| Formula | Space group | Case | Method | Remark | Result |
|---|---|---|---|---|---|
| TiZn2Te2RuO12 | P1 | Zn vacancy, in the growth that favours it most | ML-r²SCAN with HSE06 band edges | further charges may be stable | formation energy (charge -1, Fermi level at VBM) 3.07 eV |
| Mn(VO4)(OH) | P63/mmc | - | ML-r²SCAN and HSE06 | - | reflectance R (hν < Eg) 0.142 |